Estimates, from a fitted model

# ML-estimated band gap [eV]; ML-estimated room-temperature thermal conductivity [W/(m K)]; ML-estimated average atomic volume [Å³ per atom]; ML-estimated enthalpy of formation [eV/atom]
CrCuS₀.₂O₃.₈ 1.00 3.0 11.72 -1.52
Ta₂B₂PbO₉ 3.80 2.7 12.15 -2.70
europium aluminum borate 3.33 9 8.99 -3.13
DyRhO3 (Pnma) 1.82 4.3 11.38 -2.50
Tb₃AlFeS₇ 1.43 1.3 20.5 -1.85
Ga2SnPbSe6 1.69 0.68 27.1 -0.59
LiCdSb (P6₃mc, #186) 0.62 2.4 23.8 -0.43
Co₂Al₂FeGe₃O₁₂(OH) (P2₁/m, #11) 2.62 3.6 10.34 -2.11
AgIn₀.₉Sn₀.₁O₂ 2.99 3.5 14.42 -1.25
RbZnGdTe₃ 2.04 0.9 34.4 -1.24
Ga₂GeSe 1.17 5.3 23.6 -0.37
Zn(BiS2)2 1.37 0.9 24.5 -0.50
La4NCl3O3 4.38 2.1 19.82 -3.22
CdGa₀.₀₈Al₁.₉₂S₄ 3.88 2.2 22.5 -1.19
Se₀.₀₁Te₁.₉₉O₃ (Pnma, #62) 3.16 2.1 15.87 -1.02
Rb₂Na₂NdIn₃S₈ 2.92 0.9 26.4 -1.34